ML-r²SCAN+rVV10 gives RhMgSrCa (space group #160) a second-order elastic constant C13 of 15 GPa.
ML-r2SCAN predicts that Zn₁₁Y₃ (space group #141) has a second-order elastic constant C13 of 56 GPa.